All values below are estimates from a machine-learned model of what the named method would give, not calculations or measurements. Some random noise has been added.

With exchange and correlation described by ML-HSE06, the binding energy (neutral pair relative to its separate neutral parts, positive if bound) for a defect pair in InGaAs2 (P-4m2) with the Li_i defect next to Ca substituting for In is about 1.2 eV.
The value we adopt for the ML-r2SCAN+rVV10 separation energy per unit area (after relaxation, impurity kept on the side that minimizes the energy) of Cu(111) on K2NiF4-type Sr2TiO4(001) with 4.0 atoms/nm² of Cr where the two meet (remark: this method failed a lab check: a work of adhesion's change between two substrates) is 1.74 J/m².
With ML-HSE06, the binding energy (separated minus paired, all defects neutral) for As occupying one Be site as a nearest neighbour of an extra Au atom between lattice sites in BeO is about 3.52 eV.
In the case of one H atom in place of a host C atom adjacent to Cl occupying one C site in 4H-SiC, the pair dissociation energy (energy needed to split the neutral pair into isolated neutral defects) from ML-HSE06 is 3.5 eV.
System: a complex of S at an interstitial site and Sc occupying one Ge site at nearest-neighbour separation in SiGe, ordered as zinc blende (the real alloy is random) (remark: all defects neutral); functional: ML-HSE06; pairwise binding energy: 1.85 eV.
Based on ML-r2SCAN, the film-substrate work of separation (including relaxation, with the impurity remaining on the surface where it is more stable) for an overlayer of Cu(111) on tugarinovite-type MoO2(-101) with F at an areal density of 12.3 nm^-2 at the buried interface (remark: not checked against measurements) is estimated at about 1.4 J/m2.
Applied to O occupying one P site and the Sb-on-Ga substitution on neighbouring sites in GaP (remark: all defects neutral), ML-HSE06 gives the pairwise binding energy as 1.95 eV.
In the case of a defect pair in Si (Fd-3m) with interstitial O next to N occupying one Si site, the pair binding energy (neutral charge states, negative if unbound) from ML-HSE06 is 1.2 eV.
Density functional theory with ML-r2SCAN puts the interfacial segregation energy for one Ti atom in an interstitial position at the interface of Si(111) with an overlayer of Pd5B2 (remark: an idealized interface) at -1.9 eV.
For the relaxed work of adhesion of the Cd(0001)/tetragonal zirconia-type HfO2(001) interface with O at 0.42 monolayer coverage (remark: not checked against measurements), ML-r2SCAN yields 1.4 J/m2.
If ML-r2SCAN+rVV10 is used for the Nb(110)/PtCoO2(01-12) (delafossite structure) interface after the addition of a sheet density of 1.4e15 B atoms per cm² (remark: this method has passed no lab check, and failed one on pairs that react), the resulting work of separation after relaxation is 2.5 J/m².
For Mo(110) on Mo2C(101) (ζ-Fe2N structure) with 8.3e14 atoms/cm² of H where the two meet (remark: not checked against measurements), the ML-r2SCAN relaxed work of separation (impurity left on the energetically preferred surface) is about 3.29 J/m2.
For a system consisting of an interface holding 4.0e14 Mn atoms per square centimetre between NiAl(110) and rhombohedral oxyfluoride-type YOF(0001) (remark: not checked against measurements), the ML-r2SCAN work of separation is about 0.74 J/m2.
The ML-HSE06 number for the association energy (energy released on pairing, with all species neutral) of the nearest-neighbour pair of the Mo_i defect and a single Nb interstitial in silicon is 1.12 eV.
Applied to RuAl(110) on orthorhombic perovskite-type YAlO3(100) with 5.3 atoms of Mn per square nanometre where the two meet (remark: not checked against measurements), ML-r2SCAN gives the work of separation (relaxed, with the impurity staying on whichever surface gives the lower energy) as 1.47 J/m².
